Predictions of a model fitted to DFT for real and hypothetical materials (not first-principles results).

Calculations on amorphous Zr0.9Sc0.1O1.95/1L-WS2 with ML-r²SCAN with hybrid band edges (remark: a learned potential made the glass; this method failed a lab check) yield a conduction-edge offset (barrier for electrons) of 1.5 eV. Calculations on amorphous Hf2Tm2O7/1L-MoSe2 with ML-r²SCAN with hybrid band edges (remark: a learned potential made the glass; this method failed a lab check; 4f levels left out) yield a conduction-edge offset (barrier for electrons) of 2.5 eV. Calculations on amorphous P0.9Y0.1O2.4 on InAs with ML-r²SCAN with hybrid band edges (remark: a learned potential made the glass; this method failed a lab check) yield a conduction-edge offset (barrier for electrons) of 5.1 eV. With ML-r²SCAN with hybrid band edges, we obtain for amorphous Zr0.9La0.1O1.19N0.51/4H-SiC (remark: a learned potential made the glass; this method failed a lab check) a conduction-edge offset (barrier for electrons) of -0.3 eV. With ML-r²SCAN with hybrid band edges, we obtain for amorphous Zr0.8Al0.2O1.38N0.35/1L-WS2 (remark: a learned potential made the glass; this method failed a lab check) a conduction-edge offset (barrier for electrons) of 1.3 eV. Calculations on amorphous Si0.7Lu0.3O1.13N0.48/4H-SiC with ML-r²SCAN with hybrid band edges (remark: a learned potential made the glass; this method failed a lab check) yield a conduction-edge offset (barrier for electrons) of 1.7 eV. Calculations on amorphous Sm2O3/GaSb with ML-r²SCAN with hybrid band edges (remark: a learned potential made the glass; this method failed a lab check; 4f levels left out) yield a conduction-edge offset (barrier for electrons) of 1.8 eV. With ML-r²SCAN with hybrid band edges, we obtain for amorphous Ga2Si2O7/InP (remark: a learned potential made the glass; this method failed a lab check) a conduction-edge offset (barrier for electrons) of 2.2 eV. Calculations on amorphous Be0.8Zr0.2O1.2/Si with ML-r²SCAN with hybrid band edges (remark: a learned potential made the glass; this method failed a lab check) yield a conduction-edge offset (barrier for electrons) of 2.0 eV. Calculations on amorphous Ga0.6Sc0.4O1.5/InAlAs2 with ML-r²SCAN with hybrid band edges (remark: a learned potential made the glass; this method failed a lab check) yield a conduction-edge offset (barrier for electrons) of 0.7 eV. With ML-r²SCAN with hybrid band edges, we obtain for amorphous Tb0.9Zn0.1O1.45/4H-SiC (remark: a learned potential made the glass; this method failed a lab check; 4f levels left out) a conduction-edge offset (barrier for electrons) of -0.4 eV. Calculations on amorphous Be2Lu2S5/GaN with ML-r²SCAN with hybrid band edges (remark: a learned potential made the glass; this method failed a lab check) yield a conduction-edge offset (barrier for electrons) of 1.4 eV. Calculations on amorphous HfN0.19O1.71/1L-MoTe2 with ML-r²SCAN with hybrid band edges (remark: a learned potential made the glass; this method failed a lab check) yield a conduction-edge offset (barrier for electrons) of 1.7 eV. With ML-r²SCAN with hybrid band edges, we obtain for amorphous Sn0.1Zr0.9O2/InGaP2 (remark: a learned potential made the glass; this method failed a lab check) a conduction-edge offset (barrier for electrons) of 1.3 eV. With ML-r²SCAN with hybrid band edges, we obtain for amorphous MgGeO3 on Ge7Sn (remark: a learned potential made the glass; this method failed a lab check) a conduction-edge offset (barrier for electrons) of 2.1 eV. With ML-r²SCAN with hybrid band edges, we obtain for amorphous Al0.7Ga0.3O1.5/GaN (remark: a learned potential made the glass; this method failed a lab check) a conduction-edge offset (barrier for electrons) of 1.7 eV.